Estimates, from a fitted model

# ML-estimated ΔH_f [eV atom⁻¹]; ML-estimated tensile modulus [gigapascals]; ML-estimated bulk modulus [GPa]
Cd2N6 0.53, 41.9, 39
Bi6SO8 -1.2, 56, 31
NaZnO -1.4, 64, 49
LiNiGe0.01O1.99 -1.5, 120, 110
Co0.7Mn0.3S0.89 -0.64, 113, 80
CrO -1.9, 161, 150
La5As3 -1.3, 86, 65
Cs2F4Mg -3.4, 41.4, 33